# Machine-learning estimates for materials that may not exist

formula  functional  interface energy [J/m²]
Fe on an InAlAs2(110) substrate  ML-r2SCAN  3.5
α-FeSi2 on a c-BN(110) substrate  ML-r2SCAN  3.8
Au5Sn on ZnO(000-1)  ML-r2SCAN  0.5
CrB on an AlGaSb2(110) substrate  ML-r2SCAN  1.7
W5Si3 on ZnO(10-10)  ML-r2SCAN  1.4
V2Ga5 on a BP(001) substrate  ML-r2SCAN  1.4
Ti3Cu4 on 4H-SiC(0001)  ML-r2SCAN  1.1
ScPd on an InAlP2(110) substrate  ML-r2SCAN  -0.2
Mg2Y on a H-terminated diamond(110) substrate  ML-r2SCAN  0.0
ZrW2 on an InGaP2(001) substrate  ML-r2SCAN  -0.3
ScGa2 on 6H-SiC(0001)  ML-r2SCAN  1.5
LaSi on an InAlAs2(110) substrate  ML-r2SCAN  -0.6
ReSi on a diamond(111) substrate  ML-r2SCAN  3.4
YTe on an AlGaSb2(001) substrate  ML-r2SCAN  -0.1
Er3Si5 on an InAlP2(001) substrate  ML-r2SCAN  -0.2
PtGa2 on an InAlP2(001) substrate  ML-r2SCAN  0.8
YPb3 on AlGaN2(0001)  ML-r2SCAN  0.6
ZrVSi on a diamond(111) substrate  ML-r2SCAN  2.9
Ti3Sb on BeTe(110)  ML-r2SCAN  0.3
V2C on a Si(110) substrate, with interfacial Se  ML-r2SCAN  1.0
Pd on a Si(110) substrate  ML-r2SCAN  -4.2
Pt2Ga3 on ZnO(10-10)  ML-r2SCAN  0.9
ScNi2Ga on a ZnO(0001) substrate  ML-r2SCAN  -3.1
HfRh3 on a CdTe(110) substrate  ML-r2SCAN  0.8
Ti3Au on AlGaAs2(001)  ML-r2SCAN  0.2
HfB2 on an O-terminated diamond(111) substrate  ML-r2SCAN  -5.3
Yb on a CdTe(001) substrate  ML-r2SCAN  -2.9
Hf2Ga3 on an InP(001) substrate  ML-r2SCAN  0.3
CaGe on 3C-SiC(001)  ML-r2SCAN  1.7
YPb2 on InAlP2(001)  ML-r2SCAN  -0.3
TiRu on an AlGaAs2(110) substrate  ML-r2SCAN  1.2
HfSi on a Ga2AsSb(001) substrate  ML-r2SCAN  1.0